- crystalline CuTlN₂ gate on HfO₂, with 4.5 O/nm² at the interface: ML-r2SCAN (remark: a learned potential made the glass; this method failed a lab check) metal gate effective work function 4.9 eV
- Br₆OsPd (Im-3m, #229): ML-r²SCAN+rVV10 electron effective mass m* 2.0 m₀